Rough figures, taken from calculations and perturbed at random

One H atom in an interstitial position directly beside F on the O sublattice in orthorhombic Si2N2O was studied in approximate HSE06 (remark: the host may rearrange around F_O–H_i(0)), where its +2/0 charge-state transition energy above the VBM equals 1.94 eV. Within approximate r2SCAN, Al substituting Ga and migrating via a Ga vacancy, q = -3 in Ga2O3 (β-phase) (remark: r2SCAN's barrier changed by -0.31 eV from the smaller supercell to the larger, so it may not be converged in the cell's size) is found to have a migration barrier (along [0 1 0]) of 1.87 eV. Within approximate HSE06, an empty La lattice site immediately neighbouring a vacancy on the O sublattice in rhombohedral LaAlO3 is found to have a charge-conserving binding energy for v_La(-2) + v_O(+2) → v_La–v_O(0) of 0.83 eV. Mobile interstitial Pt in the 0 charge state in LiTaO3 (rhombohedral) was studied in approximate r2SCAN, where its migration barrier (along [2 1 1]) equals 1.14 eV. Within approximate HSE06, an extra H atom between lattice sites in the first coordination shell of C substituting for O in monoclinic HfO2 (remark: C_O–H_i(+7) may not be converged; C_O–H_i(+5) may not be converged) is found to have a transition level above valence band (+7/+5) of 1.63 eV. Within approximate r2SCAN, Br on interstitial sites, q = -1 in YOF (rhombohedral) (remark: In r2SCAN a form with the displaced host atom further from the guest, or the host further rearranged, lies up to 0.3 eV below the lowest compact form) is found to have a long-range migration barrier (within the (0 0 1) plane) of 0.6 eV. A complex of Hf in place of one Al atom and N on the O site in theta-Al2O3 [C2/m] was studied in approximate HSE06, where its thermodynamic +1/0 level above the valence band equals 0.99 eV. A vacant N site immediately neighbouring C substituting for Si in β-Si3N4 [P63/m] was studied in approximate HSE06 (remark: C_Si–v_N can rearrange into a lower defect), where its binding energy (positive if they attract) (C_Si(0) + v_N(0) → C_Si–v_N(0)) equals 2.39 eV.